Estimated by a model fitted to DFT

compound & functional & remark & work of separation [J/m²] \\
\hline
Pm-3m LaZn(110) on Im-3m Mo(110) & ML-predicted r2SCAN+rVV10 & - & 3.12 \\
P-6m2 NbN(10-10) on R-3m Sb(01-15) & ML-predicted r2SCAN+rVV10 & - & 0.42 \\
Pm-3n V3Sn(110) on P-3m1 Ti2O(10-10) & ML-predicted r2SCAN+rVV10 & - & 5.06 \\
film of fcc Au(111) on chalcopyrite CuInTe$_{2}$(110) & ML-predicted r2SCAN+rVV10 & this method failed a lab check: work of separation & 1.07 \\